Estimated by a model fitted to DFT

Q: What does ML-predicted r²SCAN give for vacancy-mediated C diffusion on the Co sublattice in fluorite-type CoSi$_{2}$ (No. 225)?
A: The migration barrier is 2.78 eV.